Task: estimate the ML-r2SCAN meta-GGA result for NaCo5S8 (No. 216) (at 300 K).
Answer: frequency below which heat is carried (50%) 62 cm-1

Task: estimate the ML-r2SCAN+rVV10 result for Cs10Bi8Cu4S19 (R3m) (at 300 K).
Answer: frequency below which heat is carried (50%) 22 cm-1